Formula; Symmetry; Case; Theory; Remark; Result
Zr-terminated Zr2SnC(0001)–Pd(001) interface; -; -; ML-r2SCAN+rVV10; this method failed a lab check; work of separation 5.5 J/m²
SnAlO(BO3); Pnma, #62; -; ML-HSE06 with spin-orbit coupling where it matters, over all directions; -; mean electron mass 1.0 m_e
Sn7SiO16; C2/m, #12; -; ML-r2SCAN; -; mean lattice thermal conductivity with one isotope of each element at 300 K by the Boltzmann equation in r2SCAN 17 W/(m K)
YMoN3; C2/c, #15; nitrogen monovacancy (VN); ML-DD-RSH-CAM; further charges may be stable; transition level above valence band (+1/0) 2.5 eV